Surrogate-model predictions

With ML-estimated HSE06, we obtain for a nearest-neighbor pair of Ti substituting for Si and a Ta atom occupying a Si site in HfSiO4 (I41/amd) (remark: shallow levels aren't counted) a thermodynamic charge transition level (-1/-2) from the valence band of 6.18 eV. With ML-estimated HSE06, we obtain for the W_In-Cu_i complex in bixbyite In2O3 (Ia-3) (remark: shallow levels aren't counted) a transition level for +4/+3 relative to the VBM of 2.09 eV. Calculations on the 1NN complex of the N-on-O substitution with P on the O sublattice in wurtzite BeO with surrogate HSE06 (remark: shallow levels aren't counted) yield a position of the 0/-2 level above the VBM of 4.46 eV. Calculations on the 1NN complex of Si on the C sublattice with Te at a site normally held by C in 4H-SiC (P63mc) with surrogate HSE06 (remark: shallow levels aren't counted) yield a E(+2/0) − E_VBM of 2.37 eV. With ML-predicted HSE06, we obtain for Hf on La's site next to Ti on La's site in A-La2O3 (remark: shallow levels aren't counted) a thermodynamic +2/+1 level above the valence band of 3.9 eV. Calculations on Be on Hf's site next to N on O's site in monoclinic HfO2 with surrogate HSE06 (remark: shallow levels aren't counted) yield a +5/+3 thermodynamic level (from VBM) of 0.5 eV. With ML-HSE06, we obtain for Al on Zr's site next to Te on O's site in monoclinic ZrO2 (remark: shallow levels aren't counted) a ε(+1/-1) − E_V of 2.29 eV. Calculations on a nearest-neighbor pair of a Co_i interstitial and Mg in place of one Zn atom in wurtzite ZnO with estimated HSE06 (remark: shallow levels aren't counted) yield an energy of the +2/+1 transition above the valence band top of 1.26 eV. Calculations on carbon at an oxygen site beside silver at an aluminum site in α-Al2O3 (R-3c) with ML-estimated HSE06 (remark: shallow levels aren't counted) yield a transition level above valence band (0/-2) of 4.17 eV. With estimated HSE06, we obtain for the P_O-Ni_i pair in cubic Y2O3 (Ia-3) (remark: shallow levels aren't counted) a transition level above valence band (-1/-2) of 5.66 eV. Calculations on the gallium vacancy next to a chromium interstitial in beta-Ga2O3 (C2/m) with surrogate HSE06 (remark: shallow levels aren't counted) yield a transition level above valence band (+1/0) of 2.08 eV. With ML-predicted DFT-HSE06, we obtain for a complex of a vanadium dopant on a Ge site and an Ag dopant on a Ge site in zincblende Si0.5Ge0.5 (F-43m) (ordered alloy structure) (remark: shallow levels aren't counted) a transition level above valence band (-1/-2) of 0.83 eV.